Estimated by a model fitted to DFT

A defect pair of a vanadium interstitial defect and a monovacancy in carbon (C) (space group Fd-3m) was studied in ML-predicted HSE06, where its association energy (positive if bound) for V_C⁻ + vanadiumᵢ⁰ → (V_C-vanadiumᵢ)⁻ equals 7.86 eV.
Within estimated r2SCAN, interstitial Cl diffusion in bixbyite yttrium oxide (space group Ia-3) (q=+1) is found to have a migration barrier of 1.64 eV.
A defect pair of substitutional Li on the Hf site and substitutional Ca on the Hf site (Li_Hf–Ca_Hf) in monoclinic hafnium oxide was studied in surrogate HSE06, where its association energy (positive if bound) for Ca_Hf²⁻ + Li_Hf³⁻ → (Ca_Hf-Li_Hf)⁵⁻ equals -1.05 eV.
A defect pair of substitutional La on the Hf site and substitutional Br on the O site (La_Hf–Br_O) in HZO (HfZrO₄) (space group Pc) (long-range-ordered alloy) was studied in surrogate HSE06 (remark: shallow levels aren't counted), where its (2+/4+) charge transition level above the VBM equals 0.57 eV.
A defect pair of a Na interstitial defect and the W vacancy (Naᵢ–V_W) in 2H-tungsten diselenide (space group P6₃/mmc) was studied in estimated HSE06 (remark: shallow levels aren't counted), where its (2-/-) charge transition level above the VBM equals 0.92 eV.
Within surrogate HSE06, a defect pair of a C interstitial defect and a substitutional Mn dopant (Cᵢ–Mn_Si) in diamond cubic silicon (space group Fd-3m) (remark: shallow levels aren't counted) is found to have a (0/+) charge transition level above the VBM of 0.28 eV.
Within surrogate HSE06, C on Si's site next to Se on C's site in 4H-SiC (space group P63mc) is found to have an association energy (positive if bound) for C_Si⁰ + Se_C²⁺ → (C_Si-Se_C)²⁺ of 1.04 eV.
Within ML-HSE06, C on N's site next to Zr on Si's site in β-Si3N4 (space group P63/m) (remark: shallow levels aren't counted) is found to have a (-/0) charge transition level above the VBM of 1.87 eV.
W migration by the interstitial mechanism in Ga2O3 (space group C2/m) (β-phase, charge +4) was studied in ML-r2SCAN, where its migration barrier equals 1.45 eV.
Within ML-estimated HSE06, a defect pair of substitutional Re on the In site and substitutional Al on the In site (Re_In–Al_In) in IGZO (InGaZnO₄) (space group P2/m) (long-range-ordered alloy) is found to have an association energy (positive if bound) for Al_In⁰ + Re_In⁺ → (Al_In-Re_In)⁺ of 0.07 eV.
As on In's site next to N on P's site in zinc-blende InP (space group F-43m) was studied in ML-HSE06 (remark: shallow levels aren't counted), where its (0/+) charge transition level above the VBM equals 0.57 eV.
Within estimated HSE06, a defect pair of an In self-interstitial and substitutional Zr on the In site (Inᵢ–Zr_In) in bixbyite indium oxide (space group Ia-3) is found to have an association energy (positive if bound) for Zr_In⁺ + Inᵢ⁺ → (Zr_In-Inᵢ)²⁺ of -0.18 eV.
A defect pair of a Cu interstitial defect and substitutional Si on the Ge site (Cuᵢ–Si_Ge) in alpha-quartz germanium dioxide (space group P3₁21) was studied in estimated HSE06 (remark: shallow levels aren't counted), where its (-/+) charge transition level above the VBM equals 4.49 eV.
B on Ge's site next to interstitial Mn in diamond-cubic Ge (space group Fd-3m) was studied in ML-HSE06, where its association energy (positive if bound) for E_F = E_v + E_g/2 equals 0.58 eV.
A defect pair of a Cr interstitial defect and substitutional C on the O site (Crᵢ–C_O) in tetragonal tin monoxide was studied in surrogate HSE06 (remark: shallow levels aren't counted), where its (2+/3+) charge transition level above the VBM equals 0.15 eV.
Interstitial Bi diffusion in zinc-blende gallium phosphide (space group F-43m) (q=+1) was studied in ML-r2SCAN, where its migration barrier equals 1.12 eV.